Estimates, from a fitted model

Table. ML-estimated Young's modulus [GPa].
CrSn₀.₀₈B₁.₉₂ (chromium tin boride) is 390
ErCoB4 is 370
ScBr₂F is 42
Li₁₀SmSi₂ (lithium samarium silicide) is 44
Li₃GaS₃ (lithium gallium sulfide) is 58
Hf₀.₂₉Nb₀.₇₁B₂ (hafnium niobium boride) is 547
Ni6Sn5 is 150
monoclinic Ga₀.₈Yb₁.₂Si₂O₇ (C2/m) is 190
Co4LaSb12 (Im-3) is 150
Sr₄Zr₃RuO₁₂ (strontium zirconium ruthenium oxide) is 210
Ag2Se0.9S0.1 is 32
In-Cu compound InCu₃ is 100
Ti2Ta3O4N (Fm-3m) is 330
ZrSe (zirconium selenide) is 160
Hf₂Al₄C₅ (hafnium aluminum carbide) is 320
ClNi₄In is 110